formula; space group; functional; electronic density of states at the Fermi level N(EF) [per eV per atom]
CeNi2Si2; Cmcm; ML-DFT-r2SCAN; 0.80